Machine-learning estimates, not calculations

| Formula | Method | Remark | Work of separation W_sep [J m⁻²] |
|---|---|---|---|
| Ag(100)/RbN3(001) | estimated r2SCAN+rVV10 | this method failed a lab check: work of separation | 0.4 |
| TbMg(110)/Sc3InN(110) | estimated r2SCAN+rVV10 | - | 1.6 |